Values estimated by a neural network for real and hypothetical materials (not first-principles results).

1. amorphous Hf$_{0.7}$Sc$_{0.3}$O$_{1.59}$N$_{0.18}$/SiGe interface: ML-r2SCAN with hybrid band edges (remark: a learned potential made the glass; this method failed a lab check) electron barrier height 1.81 eV
2. amorphous Tm$_{0.7}$Sc$_{0.3}$O$_{1.5}$/Si interface: ML-r2SCAN with hybrid band edges (remark: a learned potential made the glass; this method failed a lab check; 4f levels left out) electron barrier height 1.73 eV
3. amorphous Al2Zn2O5 on GaSb: ML-r2SCAN with hybrid band edges (remark: a learned potential made the glass; this method failed a lab check) electron barrier height 1.00 eV
4. amorphous Sn$_{0.6}$Tb$_{0.4}$O$_{1.8}$/GaN interface: ML-r2SCAN with hybrid band edges (remark: a learned potential made the glass; this method failed a lab check; 4f levels left out) electron barrier height -0.42 eV
5. amorphous Ge$_{0.6}$Sc$_{0.4}$O$_{1.8}$/GaN interface: ML-r2SCAN with hybrid band edges (remark: a learned potential made the glass; this method failed a lab check) electron barrier height 1.47 eV
6. amorphous Ti0.6Sn0.4O2 on GaN: ML-r2SCAN with hybrid band edges (remark: a learned potential made the glass; this method failed a lab check) electron barrier height 0.36 eV
7. amorphous Pr$_{0.9}$Al$_{0.1}$O$_{1.5}$/GaN interface: ML-r2SCAN with hybrid band edges (remark: a learned potential made the glass; this method failed a lab check; 4f levels left out) electron barrier height 1.58 eV
8. amorphous Ta$_{0.9}$Pr$_{0.1}$O$_{2.4}$/SiGe$_3$ interface: ML-r2SCAN with hybrid band edges (remark: a learned potential made the glass; this method failed a lab check; 4f levels left out) electron barrier height 1.34 eV
9. amorphous Al$_{0.9}$Ti$_{0.1}$O$_{1.55}$/ML WSe$_2$ interface: ML-r2SCAN with hybrid band edges (remark: a learned potential made the glass; this method failed a lab check) electron barrier height 1.04 eV
10. amorphous Sn$_{0.9}$Bi$_{0.1}$O$_{1.67}$N$_{0.19}$/GaN interface: ML-r2SCAN with hybrid band edges (remark: a learned potential made the glass; this method failed a lab check) electron barrier height -0.86 eV
11. amorphous Nb2O5 on Si: ML-r2SCAN with hybrid band edges (remark: a learned potential made the glass; this method failed a lab check) electron barrier height 0.17 eV
12. amorphous La$_{0.8}$Nb$_{0.2}$O$_{1.7}$/GaP interface: ML-r2SCAN with hybrid band edges (remark: a learned potential made the glass; this method failed a lab check) electron barrier height 1.23 eV
13. amorphous Dy$_2$O$_3$/4H-SiC interface: ML-r2SCAN with hybrid band edges (remark: a learned potential made the glass; this method failed a lab check; 4f levels left out) electron barrier height -0.31 eV
14. amorphous Pr$_{0.8}$Be$_{0.2}$O$_{0.85}$N$_{0.37}$/GaSb interface: ML-r2SCAN with hybrid band edges (remark: a learned potential made the glass; this method failed a lab check; 4f levels left out) electron barrier height 1.35 eV
15. amorphous GeO$_2$/Ga$_2$AsSb interface: ML-r2SCAN with hybrid band edges (remark: a learned potential made the glass; this method failed a lab check) electron barrier height 1.26 eV
16. amorphous GaS$_{1.29}$N$_{0.14}$/4H-SiC interface: ML-r2SCAN with hybrid band edges (remark: a learned potential made the glass; this method failed a lab check) electron barrier height 0.36 eV
17. amorphous Al$_{0.8}$Ge$_{0.2}$O$_{1.6}$/4H-SiC interface: ML-r2SCAN with hybrid band edges (remark: a learned potential made the glass; this method failed a lab check) electron barrier height 0.63 eV
18. amorphous Ga0.9Sc0.1O1.5 on GaN: ML-r2SCAN with hybrid band edges (remark: a learned potential made the glass; this method failed a lab check) electron barrier height 0.52 eV
19. amorphous Si0.8Ga0.2O1.9 on monolayer WSe2: ML-r2SCAN with hybrid band edges (remark: a learned potential made the glass; this method failed a lab check) electron barrier height 1.34 eV
20. amorphous Hf0.8Al0.2O1.9 on SiGe: ML-r2SCAN with hybrid band edges (remark: a learned potential made the glass; this method failed a lab check) electron barrier height 2.11 eV
21. amorphous Sm0.7Er0.3O1.5 on monolayer MoTe2: ML-r2SCAN with hybrid band edges (remark: a learned potential made the glass; this method failed a lab check; 4f levels left out) electron barrier height 2.73 eV
22. amorphous NbScO4 on 4H-SiC: ML-r2SCAN with hybrid band edges (remark: a learned potential made the glass; this method failed a lab check) electron barrier height -0.12 eV
23. amorphous Ga0.8Si0.2O1.37N0.15 on GaN: ML-r2SCAN with hybrid band edges (remark: a learned potential made the glass; this method failed a lab check) electron barrier height 0.94 eV
24. amorphous B$_{0.9}$Ta$_{0.1}$O$_{1.6}$/4H-SiC interface: ML-r2SCAN with hybrid band edges (remark: a learned potential made the glass; this method failed a lab check) electron barrier height 2.32 eV
25. amorphous La$_{0.6}$Si$_{0.4}$O$_{1.7}$/InGaAs$_2$ interface: ML-r2SCAN with hybrid band edges (remark: a learned potential made the glass; this method failed a lab check) electron barrier height 3.44 eV
26. amorphous Nb$_{0.8}$Dy$_{0.2}$O$_{2.3}$/GaN interface: ML-r2SCAN with hybrid band edges (remark: a learned potential made the glass; this method failed a lab check; 4f levels left out) electron barrier height 0.93 eV
27. amorphous Zr0.9Nd0.1O1.95 on 4H-SiC: ML-r2SCAN with hybrid band edges (remark: a learned potential made the glass; this method failed a lab check; 4f levels left out) electron barrier height 0.29 eV
28. amorphous Al$_{0.6}$Si$_{0.4}$O$_{1.46}$N$_{0.16}$/GaN interface: ML-r2SCAN with hybrid band edges (remark: a learned potential made the glass; this method failed a lab check) electron barrier height 3.19 eV
29. amorphous Sc$_{0.7}$Lu$_{0.3}$O$_{0.91}$N$_{0.39}$/GaN interface: ML-r2SCAN with hybrid band edges (remark: a learned potential made the glass; this method failed a lab check) electron barrier height 1.06 eV
30. amorphous Al0.9Si0.1O1.55 on Si3Ge: ML-r2SCAN with hybrid band edges (remark: a learned potential made the glass; this method failed a lab check) electron barrier height 1.96 eV
31. amorphous Ta0.8Zn0.2O2.2 on Si: ML-r2SCAN with hybrid band edges (remark: a learned potential made the glass; this method failed a lab check) electron barrier height 0.74 eV